The following values are all machine-learning estimates of the named functional's results, rather than calculations or measurements. Some random noise has been added.

The entry for the Pt_B-V_N complex in c-BN records the ML-HSE06 hybrid DFT binding energy of the complex (neutral pair from neutral constituents, positive means attraction) as 7.32 eV.
Note that the ML-HSE06 hybrid DFT binding energy E_b (neutral pair from neutral constituents, positive = bound) for a vacancy of N next to interstitial Cu in h-BN (P63/mmc) is 3.72 eV.
The table lists the ML-HSE06 hybrid DFT neutral binding energy (referenced to the two isolated neutral defects, positive if pairing is favoured) for an adsorbed Zr atom with Li at a site normally held by Mo as its nearest neighbour in ML MoSe2 as about 5.14 eV.
Question: For Si-site Ta neighboring Si-site Li in zircon (ZrSiO4), what is the complex binding energy (neutral pair from neutral constituents, energy cost of separating the pair) in ML-HSE06 hybrid DFT? Answer: about 5.5 eV.
The ML-HSE06 hybrid DFT binding energy of the complex for neutral defects (isolated defects minus complex) for a complex of a Ta interstitial and C replacing Zr (Ta$_{\mathrm{i}}$–C$_{\mathrm{Zr}}$) in monoclinic zirconia is about 4.2 eV.
We consider the complex formed by carbon on the oxygen site and tungsten on the zirconium site (C_O–W_Zr) in monoclinic ZrO2, for which the ML-HSE06 hybrid DFT pair binding energy (energy released on pairing) for neutral defects is 1.9 eV.
The ML-HSE06 hybrid DFT functional places the E$_{bind}$ (energy released on pairing) for neutral defects for interstitial Na next to interstitial Ta in anatase TiO2 (I41/amd) at -0.1 eV.
The value we adopt for the ML-HSE06 hybrid DFT E_bind (neutral defects, positive means attraction) of the Te-Ni pair (Te(As)–Ni(Ga)) in CuAu-I ordered GaInAs2 (P-4m2, alloy with ordered site occupancy) is about 0.8 eV.
Here the binding energy (positive if they attract) (between neutral defects) for the complex formed by a Cu interstitial defect and a Cr interstitial defect (Cu_i–Cr_i) in zincblende indium monophosphide (#216) is given by ML-HSE06 hybrid DFT as 0.61 eV.
Using ML-HSE06 hybrid DFT, we find that the complex binding energy (neutral pair from neutral constituents, isolated defects minus complex) for C on O's site next to Ni on Ti's site in rutile TiO2 (P42/mnm) is 2.05 eV.
We report the ML-HSE06 hybrid DFT E_bind (positive means attraction) for neutral defects for the calcium-tungsten pair (Ca_Cd–W_i) in cadmium(II) telluride as 0.7 eV.
As for a complex of Cu at an interstitial site and vanadium at the Al position in rhombohedral AlLaO₃ (R-3c), the E_bind (isolated defects minus complex) for neutral defects with ML-HSE06 hybrid DFT comes out at 0.5 eV.
The ML-HSE06 hybrid DFT value of the pairing energy for neutral defects (isolated defects minus complex) for the complex formed by substitutional aluminum on the tin site and interstitial niobium in cassiterite (SnO2) is 4.36 eV.
The complex binding energy (> 0 is attractive) for neutral defects for a Br substitutional on As neighboring a Cd substitutional on In in CuAu-I ordered InGaAs2 (P-4m2, alloy in an ordered configuration), according to ML-HSE06 hybrid DFT, is 1.3 eV.
This section concerns a bromine dopant on a fluorine site complexed with a scandium interstitial defect in cubic CaF2 (Fm-3m, no. 225), whose association energy (neutral pair from neutral constituents, positive means attraction) in ML-HSE06 hybrid DFT is -0.3 eV.
In this work, the binding energy (neutral pair from neutral constituents, positive if bound) for a vacancy of As next to Mg on Ga's site in CuAu-I ordered InGaAs2 (P-4m2, an ordered alloy) at the ML-HSE06 hybrid DFT level is about 1.5 eV.
Q: What is the ML-HSE06 hybrid DFT binding energy (positive if they attract) (between neutral defects) for Hf-site Cd paired with Si-site vanadium in hafnon (HfSiO4)? A: 5.66 eV.
Result for a defect pair of a carbon substitutional on oxygen and a strontium substitutional on cerium in ceria (CeO₂) (Fm3̄m), ML-HSE06 hybrid DFT level, pair binding energy (positive = bound) for neutral defects: about 0.1 eV.
